Surrogate-model predictions

HfO2 (Pca21), Si_Hf-W_Hf pair | ML-estimated HSE06 | pair binding energy at total charge -2: 0.17 eV
4H-SiC, B on C's site next to Ge on C's site | ML-HSE06 | pair binding energy for a Fermi level at the valence band's top: 1.04 eV
Si-I, Sb occupying one Si site directly beside interstitial Na | ML-predicted HSE06 | fixed-charge binding energy for Sb_Si(+1) + Na_i(+1) → Sb_Si–Na_i(+2): -0.39 eV
α-Al2O3, C_i interstitial next to a F_i interstitial | ML-HSE06 | binding energy (attraction positive) for C_i(-2) + F_i(-1) → C_i–F_i(-3): 0 eV
rutile TiO2, Na occupying one Ti site and one Cl atom in place of a host O atom on neighbouring sites | ML-predicted HSE06 | binding energy (positive if they attract) (between neutral defects): 3.69 eV
zircon-type ZrSiO4, Si vacancy paired with interstitial Na | surrogate HSE06 | energy lowering upon pairing, v_Si(-4) + Na_i(+1) → v_Si–Na_i(-3): 3.77 eV
bixbyite In2O3 (Ia-3), nearest-neighbour pair of a vacancy left by a missing O atom and S substituting for O | ML-HSE06 | neutral binding energy: 0.46 eV
rock-salt MgO, Br on O's site next to Zn on Mg's site | surrogate HSE06 | complex binding energy, Br_O(+1) + Zn_Mg(-1) → Br_O–Zn_Mg(0): 1.31 eV
HfZrO4 (Pc), nearest-neighbor pair of a titanium atom occupying a zirconium site and strontium at a hafnium site, an ordered alloy | ML-HSE06 | binding energy (positive if they attract) (Sr_Hf(-2) + Ti_Zr(0) → Sr_Hf–Ti_Zr(-2)): 0.32 eV
monoclinic ZrO2, nearest-neighbour pair of Te substituting for O and P at a site normally held by O | ML-estimated HSE06 | binding energy for E_F pinned at the conduction band's bottom: 0.53 eV
hexagonal La2O3 (P-3m1), C_La-Sr_La pair | ML-HSE06 | defect-pair binding energy for C_La(+3) + Sr_La(0) → C_La–Sr_La(+3): 0.91 eV
zinc-blende ZnSe, one N atom in an interstitial position in the first coordination shell of one W atom in place of a host Zn atom | ML-HSE06 | energy lowering upon pairing, W_Zn(+2) + N_i(-1) → W_Zn–N_i(+1): 1.57 eV
low quartz (SiO2), complex of yttrium at a silicon site and interstitial oxygen | surrogate HSE06 | binding energy with pair and constituents neutral: 1.9 eV
h-BN (P63/mmc), extra, interstitial Cr atom beside As at a B site | surrogate HSE06 | association energy for As_B(+2) + Cr_i(+1) → As_B–Cr_i(+3): -1.32 eV
ZB GaAs, Co interstitial in the first coordination shell of the As_Ga substitutional defect | ML-predicted HSE06 | binding energy with the Fermi level at the valence band's top: -0.74 eV
rutile SnO2, F at an interstitial site next to Mg occupying one Sn site | ML-predicted HSE06 | stabilization energy of the pair in Mg_Sn(0) + F_i(0) → Mg_Sn–F_i(0): 1.19 eV